Estimates for ideal, clean interfaces

Crystal	Method	Remark	Work of separation [J/m²]
Ir(111) on Ti-terminated Ti2SnC(0001)	ML-estimated r2SCAN+rVV10	this method has passed no lab check, and failed one on pairs that react	6.08
Pm-3m TiRu(111)/Fm-3m LiBr(110) interface	ML-estimated r2SCAN+rVV10	this method failed a lab check: work of separation	0.95
Fm-3m ThN(100)/Cmcm MgTi2O5(110) interface	ML-estimated r2SCAN+rVV10	this method failed a lab check: work of separation	2.31
Pm-3m ThTe(111) on P4/mmm MnAl(001)	ML-estimated r2SCAN+rVV10	-	2.57
I4/mmm Hf3Te2(001)/P6_3/mmc Re(10-10) interface	ML-estimated r2SCAN+rVV10	-	1.39
P6_3/mmc VP(10-10)/Pnma IrSi(010) interface	ML-estimated r2SCAN+rVV10	-	2.74
Im-3m Mo(100) on Pnma TiB(210)	ML-estimated r2SCAN+rVV10	-	5.53
I-42d AgAlSe2(101)/Cmc2_1 Cs2Se3(110) interface	ML-estimated r2SCAN+rVV10	-	0.53
NiAl(110) on MoN(10−11)	ML-estimated r2SCAN+rVV10	this method has passed no lab check, and failed one on pairs that react	3.59
Re(0001) on V-ended SrVO3(001) (cubic perovskite structure)	ML-estimated r2SCAN+rVV10	this method has passed no lab check, and failed one on pairs that react	1.96
F-43m NdPdBi(110)/Pn-3m SiC2N4(100) interface	ML-estimated r2SCAN+rVV10	-	1.18
I4/mcm Pt3Ge(101)/P6_222 NbGe2(0001) interface	ML-estimated r2SCAN+rVV10	-	3.4
I-4 Ni3P(101)/Pnma ThSe2(001) interface	ML-estimated r2SCAN+rVV10	this method failed a lab check: work of separation	1.58
Pm-3m Ti3AlN(100) on Pnma Sb2Se3(101)	ML-estimated r2SCAN+rVV10	this method failed a lab check: work of separation	1.57
Fd-3m Ge(111)/P4/nmm AgLaOS(001) interface	ML-estimated r2SCAN+rVV10	-	1.26
Pm-3m TmIn3(100)/P6_3mc GaN(10-10) interface	ML-estimated r2SCAN+rVV10	this method failed a lab check: work of separation	1.95
I4/mmm ZrH2(101)/I4/mmm Bi2O2Se(101) interface	ML-estimated r2SCAN+rVV10	this method failed a lab check: work of separation	0.93
Im-3m W(110)/P4/mmm TiAlN2(001) [rock salt (100)] interface	ML-estimated r2SCAN+rVV10	-	3.32
Fm-3m Al(111) on Pnma LaGaO3(110)	ML-estimated r2SCAN+rVV10	this method failed a lab check: work of separation	1.49
I4/mmm NbPd3(001)/Pnma YScO3(001) interface	ML-estimated r2SCAN+rVV10	this method failed a lab check: work of separation	2.38
Pm-3m FeNi3(100)/Pnma SrCaSn(100) interface	ML-estimated r2SCAN+rVV10	this method failed a lab check: work of separation	1.61
Pm-3m NiAl(110) on R-3m RbSmSe2(10-14)	ML-estimated r2SCAN+rVV10	this method failed a lab check: work of separation	0.67
P4_2/mnm SnO2(100)/Pn-3m SiC2N4(110) interface	ML-estimated r2SCAN+rVV10	-	0.42
Fm-3m NdSb(100)/Pm-3m Sc3InN(100) interface	ML-estimated r2SCAN+rVV10	-	1.99